Estimated by a model fitted to DFT

Within surrogate r2SCAN+rVV10, a film of rhombohedral Bi4Se3(0001) on zinc-blende ZnTe(110) (remark: this method failed a lab check: work of separation) is found to have a work of separation of 0.26 J/m².
Within surrogate r2SCAN+rVV10, a film of C40 TaGe2(10-10) on tetragonal TiAl(101) is found to have a work of separation of 3.37 J/m².
Within surrogate r2SCAN+rVV10, a film of orthorhombic YGe(010) on rhombohedral YOF(0001) (remark: this method failed a lab check: work of separation) is found to have a work of separation of 0.75 J/m².
a film of tetragonal CoPt(100) on hexagonal TiB2(10-11) was studied in surrogate r2SCAN+rVV10, where its work of separation equals 4.41 J/m².
a film of tetragonal Hf3Si2(100) on rhombohedral BiFeO3(11-20) was studied in surrogate r2SCAN+rVV10 (remark: this method failed a lab check: work of separation), where its work of separation equals 3.75 J/m².
a film of pyrite-type CuS2(100) on orthorhombic FeP2(101) was studied in surrogate r2SCAN+rVV10 (remark: this method failed a lab check: work of separation), where its work of separation equals 1.83 J/m².
Within surrogate r2SCAN+rVV10, a film of rhombohedral PtTe(0001) on α-Ta(100) is found to have a work of separation of 2.52 J/m².
Within surrogate r2SCAN+rVV10, a film of orthorhombic Y3GaO6(110) on tetragonal BaTiO3(110) is found to have a work of separation of 1.47 J/m².